rhombohedral trinickel diselenide (01-12) deposited on orthorhombic lanthanum ferrite (110) | ML-r2SCAN+rVV10 with HSE06 band edges (remark: this method failed a lab check) | Schottky barrier Φn: 1.53 eV
triclinic C11H9CuN2O6P in P-1, (100) face | ML-r2SCAN+rVV10 | VBM depth below vacuum: 6.09 eV
amorphous La31.1Nb3.8Ti3O62.1 | ML-DFT (r2SCAN) (remark: a learned potential made the glass) | εs: 25.9
monoclinic In2Ti2O7 in C2/m, F substitutional on O | ML-hybrid DFT (HSE06) (remark: further charges may be stable) | donor level (1+/0) above Ev: 4.00 eV
Fm-3m Cu(111) on Pnma LaInO3(110) | ML-r2SCAN+rVV10 (remark: this method failed a lab check) | work of separation: 1.29 J m-2
monoclinic HfTi2N4 in C2/c | ML-DFT (r2SCAN) | heat of formation: -1.71 eV per atom
cubic niobium carbide (100)/cubic cobalt disilicide (110) junction | ML-r2SCAN+rVV10 (remark: this method failed a lab check) | work of separation: 2.28 J m-2
Ag4CoP in P4/mcc, (310) surface | ML-DFT (r2SCAN) | work function φ: 4.42 eV
La3Sn5 in Cmcm | ML-DFT (r2SCAN) | electrical resistivity at 300 K: 113 μΩ·cm
cobalt aluminide (110) bonded to fluorite-type calcium fluoride (110) | ML-r2SCAN+rVV10 (remark: this method failed a lab check) | work of separation: 0.53 J m-2
monoclinic Mg3TaO5 in P2/c, (001) face, from the bulk band edges | ML-DFT (r2SCAN) | VBM depth below vacuum: 2.88 eV
monoclinic Mn3Cr(SeO4)4 in Pm | ML-hybrid DFT (HSE06) | ε∞: 3.48